Surrogate-model predictions

Calculations on the As_O-Hf_Al complex in α-Al2O3 (space group R-3c) with estimated HSE06 (remark: shallow levels aren't counted) yield a transition level for +5/+4 relative to the VBM of 0.25 eV.
Calculations on a complex of W on the Hf sublattice and one C atom in an interstitial position at nearest-neighbour separation in monoclinic HfO2 (space group P21/c) with surrogate HSE06 (remark: shallow levels aren't counted) yield a ε(-2/-3) referenced to the valence band edge of 5.13 eV.
Calculations on the Ti_Zr-Ti_Zr pair in monoclinic ZrO2 (space group P21/c) with surrogate HSE06 (remark: shallow levels aren't counted) yield a E(-1/-2) − E_VBM of 3.96 eV.